| formula | symmetry | theory | total integrated IR intensity [km/mol] |
|---|---|---|---|
| Pd4Sb4Ti3 | I-42m | ML-r2SCAN | 2580 |
| As2K2Sn | Ibam | ML-r2SCAN+rVV10 and r2SCAN | 852 |
| BaCd3P4O14 | P-1 | ML-r2SCAN | 14100 |
| As2Ba9Nb4O36Ti6 | R-3c | ML-r2SCAN and HSE06 | 48618 |
| Br2CaCs2O6V2 | P-1 | ML-r2SCAN | 7463 |
| Bi2Mg2SSr2 | Cm | ML-r2SCAN+rVV10 and r2SCAN | 2118 |
| Ba3GeN5NaPb | Pnna | ML-r2SCAN | 9726 |
| Mg2Mn3O8 | P63mc | ML-r2SCAN+U | 11716 |